# A fitted model's guesses for possibly hypothetical materials (not simulated directly)

## RbNaHf10P6N6 (P-6m2), neutral N vacancy
ML-DFT-r2SCAN results
M<sub>tot</sub>(with vacancy) − M<sub>tot</sub>(pristine): 0.002 Bohr magnetons

## Mg<sub>9</sub>Ag (Pmmm, No. 47), neutral magnesium vacancy defect
ML-DFT-r2SCAN results
M<sub>tot</sub>(with vacancy) − M<sub>tot</sub>(pristine): 0.002 Bohr magnetons

## YPdSn<sub>2</sub> (Cmcm, No. 63), neutral yttrium vacancy defect
ML-DFT-r2SCAN results
M<sub>tot</sub>(with vacancy) − M<sub>tot</sub>(pristine): -0.001 Bohr magnetons

## Lu<sub>2</sub>AlN<sub>3</sub> (P-3m1, No. 164), neutral nitrogen vacancy defect
ML-DFT-r2SCAN results
M<sub>tot</sub>(with vacancy) − M<sub>tot</sub>(pristine): 0.000 Bohr magnetons

## Y<sub>3</sub>AlO<sub>6</sub> (Cmc2<sub>1</sub>, No. 36), neutral oxygen vacancy defect
ML-DFT-r2SCAN results
M<sub>tot</sub>(with vacancy) − M<sub>tot</sub>(pristine): -0.001 Bohr magnetons

## Li<sub>8</sub>Hf<sub>7</sub>N<sub>12</sub> (C2/m, No. 12), neutral nitrogen vacancy defect
ML-DFT (LDA) results
M<sub>tot</sub>(with vacancy) − M<sub>tot</sub>(pristine): 0.003 Bohr magnetons

## Hf<sub>3</sub>CoAl<sub>2</sub>C (Fd-3m, No. 227), neutral carbon vacancy defect
ML-DFT-r2SCAN results
M<sub>tot</sub>(with vacancy) − M<sub>tot</sub>(pristine): -0.003 Bohr magnetons

## SnAuTe (Pmm2, No. 25), neutral gold vacancy defect
ML-DFT-r2SCAN results
M<sub>tot</sub>(with vacancy) − M<sub>tot</sub>(pristine): 0.001 Bohr magnetons

## Ag<sub>2</sub>Te<sub>3</sub> (Immm, No. 71), neutral tellurium vacancy defect
ML-r²SCAN+rVV10 results
M<sub>tot</sub>(with vacancy) − M<sub>tot</sub>(pristine): -0.002 Bohr magnetons

## NiCuPd (C2/m, No. 12), neutral copper vacancy defect
ML-DFT-r2SCAN results
M<sub>tot</sub>(with vacancy) − M<sub>tot</sub>(pristine): 0.371 Bohr magnetons

## Yb<sub>2</sub>Co<sub>3</sub>Tc<sub>4</sub>NiPt<sub>2</sub> (P3m1, No. 156), neutral nickel vacancy defect
ML-DFT-r2SCAN results
M<sub>tot</sub>(with vacancy) − M<sub>tot</sub>(pristine): 0.003 Bohr magnetons

## BaRhCuAl<sub>5</sub> (Imm2, No. 44), neutral barium vacancy defect
ML-DFT-r2SCAN results
M<sub>tot</sub>(with vacancy) − M<sub>tot</sub>(pristine): -0.001 Bohr magnetons

## Cd3Hg3Pb4Se16 (Pmm2), neutral Hg vacancy
ML-r²SCAN+rVV10 results
M<sub>tot</sub>(with vacancy) − M<sub>tot</sub>(pristine): -0.001 Bohr magnetons

## AlPO<sub>4</sub> (aluminium phosphate) (I-4, No. 82), neutral oxygen vacancy defect
ML-DFT-r2SCAN results
M<sub>tot</sub>(with vacancy) − M<sub>tot</sub>(pristine): -0.005 Bohr magnetons

## SrGa2Lu2O7 (Cmcm), neutral O vacancy
ML-r²SCAN+rVV10 results
M<sub>tot</sub>(with vacancy) − M<sub>tot</sub>(pristine): 0.001 Bohr magnetons

## MoNi<sub>3</sub> (R-3m, No. 166), neutral nickel vacancy defect
ML-DFT-r2SCAN results
M<sub>tot</sub>(with vacancy) − M<sub>tot</sub>(pristine): 0.004 Bohr magnetons